Machine-learning estimates, not calculations

ML-r²SCAN+rVV10 gives the Cr(110)–GeO2(0001) (quartz type) interface (remark: this method failed a lab check: a work of adhesion's change between two substrates) a W_sep of 1.66 J/m². ML-r²SCAN+rVV10 gives R-3m RbHoS2(0001) on Fd-3m Ge(100) a W_sep of 0.3 J/m². ML-r²SCAN+rVV10 gives Pm-3m ZrIr3(100) on C2/c BiO2(111) (remark: this method failed a lab check: work of separation) a W_sep of 5.44 J/m². ML-r²SCAN+rVV10 predicts that hexagonal Re(0001)/rutile-type RuO2(100) has a W_sep of 3.35 J/m². ML-r²SCAN+rVV10 predicts that cubic MgPd(110)/MgCu2-type HfMo2(110) has a W_sep of 3.35 J/m². ML-r²SCAN+rVV10 predicts that tetragonal Ti5Se4(110)/orthorhombic LaLuO3(100) (remark: this method failed a lab check: work of separation) has a W_sep of 1.3 J/m². ML-r²SCAN+rVV10 predicts that P213 PtAl(110) on Fm-3m PbS(110) (remark: this method failed a lab check: work of separation) has a W_sep of 1.35 J/m². ML-r²SCAN+rVV10 gives rhombohedral NaInSe2(11-20)/cubic TiNiSn(110) a W_sep of 2.21 J/m². ML-r²SCAN+rVV10 gives body-centered cubic Mo(110)/cubic TiRu(111) a W_sep of 4.83 J/m². ML-r²SCAN+rVV10 gives tetragonal TiAlN2(001) [rock salt (100)]/hexagonal WC(10-11) a W_sep of 3.41 J/m². ML-r²SCAN+rVV10 gives hexagonal NiAs(10-10)/monoclinic ScNbO4(110) (remark: this method failed a lab check: work of separation) a W_sep of 0.61 J/m². ML-r²SCAN+rVV10 predicts that the CuAu(101)–C40-structured NbSi2(11−21) interface (remark: this method has passed no lab check, and failed one on pairs that react) has a W_sep of 2.82 J/m².